Crystal  Space group  Case  Method  Remark  Result
CaHf(TaO4)2  C2/m, #12  (31-1) surface plane, from the bulk band edges  ML-DFT-r2SCAN  -  VBM depth below vacuum 7.51 eV
amorphous SiO2/HfO2 with an oxide layer of Ga, at 10.9×10¹⁴ cations/cm²  -  -  ML-DFT-r2SCAN  a learned potential made the glass; this method failed a lab check; the HfO2 is largely crystalline  Vth change 0.134 V
amorphous Si2Ta2O9 on monolayer MoTe2  -  -  ML-r2SCAN with hybrid band edges  a learned potential made the glass; this method failed a lab check  electron injection barrier 0.72 eV
Eu2InGe  Pbcm, #57  (101) surface plane  ML-DFT-r2SCAN  -  ΔE_ads(OOH) at the r²SCAN level 1.42 eV
NbZnPd  P6_3/mmc, #194  -  ML-DFT-r2SCAN  -  shear elastic modulus 68 GPa
As24Hf15Te31Se30 glass  -  -  ML-r2SCAN+rVV10  a learned potential made the glass  Young's modulus 23.8 GPa
Bi(HSeO3)(SeO3)  Pnma, #62  -  ML-r2SCANh  -  high-frequency dielectric constant 3.60
copper(100)/bismuth oxychloride monolayer contact  -  -  ML-r2SCAN+rVV10 with HSE06 band edges  this method failed a lab check  Schottky barrier Φn -0.37 eV